Machine-learning estimates, not calculations

ML-estimated r²SCAN+rVV10 predicts that CuAu(001) [P4/mmm]/carbon(0001) [P6₃/mmc] has an ideal work of separation of 0.78 J/m².
ML-estimated r²SCAN+rVV10 gives Pm-3m VRh3(111) on P63/mmc Re(0001) an ideal work of separation of 6.06 J/m².
ML-estimated r²SCAN+rVV10 predicts that ruthenium(0001) [P6₃/mmc]/silicon disulfide (110) [Ibam] (remark: this method failed a lab check: work of separation) has an ideal work of separation of 1.38 J/m².
ML-estimated r²SCAN+rVV10 gives vanadium dihydride (111) [Fm3̄m]/manganese phosphorus trisulfide (001) [C2/m] (remark: this method failed a lab check: work of separation) an ideal work of separation of 0.44 J/m².